Estimates, from a fitted model

Columns: ML-estimated volume per atom [Å³/atom]; ML-estimated Young modulus [GPa]
CdCs2O2: 24, 35.0
CsH5Br2O6F4: 14.0, 18.5
Gd0.97Y0.03: 33, 55
Rb5Ti2IO10: 17.9, 55
CdTb4Pb2O9: 15.3, 128
B7La2Mo3: 12.3, 326
As3Ba3OTa: 30, 51
B2Ce3I3S6: 26, 45.3
Ag13O6Ta: 15.6, 53
ZnFe0.5Ga1.5O4: 10.5, 204
Cr2H6NNdO9: 9.6, 79
O17V8 (P1): 10.5, 181
C2CsFO4Sn (P21/c): 17.2, 33.6
CsPt: 35, 25.2
Co6K8Na2O20Te3: 14.4, 76
MnO3TaTi (Fm-3m): 11.5, 206
Ba4O21Se6V2: 16.0, 53
C9F4BLi2O2: 12.0, 24.3
F22Hf3Sr5: 13.6, 80
BrC2ClH8N2Zn (Ima2): 11.5, 22.9
Br6Na2Ta: 30, 15.1
InNbRu2: 15.7, 292
BrNiS2Sb (C2/m): 22, 50.0
Sr0.11Pb0.89Se: 29, 66